Please note that all values here are machine-learned estimates of the indicated method's results, not actual calculations or measurements. Some random noise has been added.

Modelling a Co interstitial defect next to La on a lattice site in Ge with ML-estimated HSE06 hybrid DFT, one finds that the binding energy Eb (isolated defects minus complex) for neutral pair from neutral constituents is 2.07 eV.
The relaxed work of adhesion obtained with ML-estimated r2SCAN+rVV10 for CoAl(110)/rutile-structured TiO<sub>2</sub>(101) with 8.0 atoms of O per square nanometre between film and substrate (remark: this method failed a lab check: a work of adhesion's change between two substrates) is 1.5 J/m².
The ML-estimated r2SCAN meta-GGA result for the dopant segregation energy (positive if the dopant prefers the semiconductor interior to every interface site) of Ni at an interstitial site in the interfacial region of Ni<sub>2</sub>Ge/Ge(001) (remark: an idealized interface) is about -1.73 eV.
The ML-estimated r2SCAN+rVV10 functional places the impurity-modified work of separation for CuZn(110) on baddeleyite-structured HfO<sub>2</sub>(111) with 2.1e14 O atoms per square centimetre where the two meet (remark: this method failed a lab check: a work of adhesion's change between two substrates) at 1.5 J/m².
When interstitial Ru trapped by a vacancy with one Be on neighbouring lattice sites in Ge is treated with ML-estimated HSE06 hybrid DFT, the trap binding energy (last interstitial only, all species neutral, positive if trapped) is about 3.8 eV.
With the ML-estimated HSE06 hybrid DFT functional, the complex binding energy (neutral pair from neutral constituents, isolated defects minus complex) for a Ba–Bi defect pair (Ba_Al–Bi_As) in zinc blende AlAs (F4̄3m) works out to 0.4 eV.
At the ML-estimated r2SCAN meta-GGA level, the segregation energy (dopant energy at the best interface site minus that inside the semiconductor) for the ScRu/Si(001) interface with Fe at an interstitial site (remark: an idealized interface) is -2.76 eV.
What does ML-estimated r2SCAN meta-GGA give for the segregation energy per dopant atom of O at an interstitial site placed at the NiSi-on-SiGe(110) interface (remark: an idealized interface)? about -3.2 eV.
ML-estimated HSE06 hybrid DFT puts the E_bind for neutral defects (isolated defects minus complex) for a pair made of an interstitial Cl atom and a Hf-for-Ca substitution in cubic calcium difluoride at about 8.22 eV.
The ML-estimated HSE06 hybrid DFT value of the association energy (neutral defects, energy cost of separating the pair) for the complex formed by a carbon vacancy and strontium replacing silicon in 3C-SiC (#216) is 4.7 eV.
[ML-estimated r2SCAN meta-GGA] The impurity-modified work of separation for Bi(0001) in contact with Al-terminated V<sub>2</sub>AlC(0001) across an interface containing 7.8 F atoms per square nanometre (remark: not checked against measurements) is 0.17 J/m².
For the pair binding energy (neutral charge states, negative if unbound) of a complex of a vacant Se site and F on the Se sublattice at nearest-neighbour separation in single-layer MoSe<sub>2</sub>, ML-estimated HSE06 hybrid DFT yields 0.9 eV.
In this work, the pairing energy for neutral pair from neutral constituents (positive means attraction) for a Ta–F defect pair (Taᵢ–Fᵢ) in GaAs (gallium arsenide) at the ML-estimated HSE06 hybrid DFT level is 1.6 eV.
We consider a-CaO on Si(001) with one Al atom in an interstitial position at the interface (remark: an idealized interface; a learned potential made the glass), for which the ML-estimated r2SCAN meta-GGA segregation energy (final minus initial energy as the dopant leaves the semiconductor interior for the best interface site) is -0.42 eV.
Applied to the Ru(0001)/SrO(110) interface after the addition of B at a dose of 9.8e14 cm^-2 (remark: this method failed a lab check: a work of adhesion's change between two substrates), ML-estimated r2SCAN+rVV10 gives the relaxed work of adhesion as 3.2 J/m².
If you need the incremental binding energy (separate cluster and interstitial minus the combined complex, all neutral) for a vacancy with four Al on neighbouring lattice sites in α-germanium with interstitial Ag attached, ML-estimated HSE06 hybrid DFT gives about 2.8 eV.
In the ML-estimated r2SCAN meta-GGA description of an extra Ni atom between lattice sites sitting between the Au film and the Si(111) surface (remark: an idealized interface), the interfacial dopant segregation energy is about -1.0 eV.
Modelling Nb<sub>3</sub>Ga on Ge(110) with an extra Mn atom between lattice sites at the interface (remark: an idealized interface) with ML-estimated r2SCAN meta-GGA, one finds that the energy of segregation (dopant at the optimal interface site minus dopant in the semiconductor) is -3.48 eV.
